Surrogate-model predictions for real and hypothetical materials (not simulated directly)

With ML-r2SCAN with HSE06 band edges, we obtain for Al(C) in CZrO₄ (Cmmm, orthorhombic) (at the defect's most favorable μ limit) (remark: further charges may be stable) a formation energy (charge +2, Fermi level at VBM) of 1.46 eV.
With ML-r2SCAN with HSE06 band edges, we obtain for Mg vacancy in MgO (Fm-3m) (in the growth that favours it most) (remark: further charges may be stable) a formation energy (charge +2, Fermi level at VBM) of 4.25 eV.